According to ML-HSE06, triclinic Ga₃Zr₂Ba₆Sb₃O₂₂ in P1̄ has an energy of formation of -2.48 eV/atom.
At the ML-r²SCAN level, cubic U₃Ge in Pm3̄m shows an energy of formation of -0.20 eV/atom.
According to ML-r²SCAN, rhombohedral CaTa₆C₇ in R3̄ has an energy of formation of -0.59 eV/atom.
According to ML-r²SCAN, tetragonal Sc₅SbP₄ in I4/m has an energy of formation of -1.56 eV/atom.
According to ML-r²SCAN+rVV10, triclinic Rb₂Se₄S in P1̄ has an energy of formation of -0.70 eV/atom.
According to ML-r²SCAN+rVV10, hexagonal Sc₂PdBaO₆ in P6₃/mcm has an energy of formation of -2.74 eV/atom.
At the ML-r²SCAN level, monoclinic TaTiB₂ in P2₁/m shows an energy of formation of -0.91 eV/atom.
At the ML-r²SCAN level, tetragonal MnCuSrSb₂ in P4/nmm shows an energy of formation of -0.58 eV/atom.
According to ML-r²SCAN+rVV10, hexagonal Nb₈Ti₂Sc₃Te₂₀ in P6₃/mmc has an energy of formation of -0.81 eV/atom.
According to ML-r²SCANh, cubic Ca₄B₆O₁₃ in I4̄3m has an energy of formation of -2.96 eV/atom.
At the ML-r²SCAN level, Au6SbAs in P4/mmm shows an energy of formation of 0.14 eV/atom.
At the ML-r²SCAN level, monoclinic Al₄ZnRh in Cm shows an energy of formation of -0.41 eV/atom.